| Crystal | Method | Remark | Hole barrier from the first layer into the second [eV] |
|---|---|---|---|
| β-Ga2O3/β-AlIn0.25Ga0.75O3 heterojunction, pseudomorphic on β-In0.25Ga1.75O3(001) | an ML model of a dielectric-dependent hybrid + SOC | this method failed a lab check | 0.17 |
| BaSnO3/KTaO3 heterojunction, pseudomorphic on La0.5Bi0.5Al0.5Sc0.5O3(001) | an ML model of a dielectric-dependent hybrid + SOC | this method failed a lab check | -0.27 |
| β-Al0.75In0.5Ga0.75O3/β-In0.25Ga1.75O3 heterojunction, pseudomorphic on β-Ga2O3(001) | an ML model of a dielectric-dependent hybrid + SOC | this method failed a lab check | 0.09 |
| KTaO3/SrHfO3 heterojunction, pseudomorphic on PbHf0.25Sn0.75O3(001) | an ML model of a dielectric-dependent hybrid + SOC | this method failed a lab check | 0.47 |
| KTaO3/PbHfO3 heterojunction, pseudomorphic on SrTiO3(001) | an ML model of a dielectric-dependent hybrid + SOC | this method failed a lab check | -1.06 |
| BaZr0.25Sn0.75O3/PbHf0.25Ti0.75O3 heterojunction, pseudomorphic on KTa0.25Nb0.75O3(001) | an ML model of a dielectric-dependent hybrid + SOC | this method failed a lab check | -1.51 |
| K0.5Ag0.5TaO3/LaGaO3 heterojunction, pseudomorphic on CaTiO3(001) | an ML model of a dielectric-dependent hybrid + SOC | this method failed a lab check | 0.59 |
| β-AlGaO3/β-AlIn0.5Ga0.5O3 on β-Ga2O3(001) | an ML model of a dielectric-dependent hybrid + SOC | this method failed a lab check | -0.17 |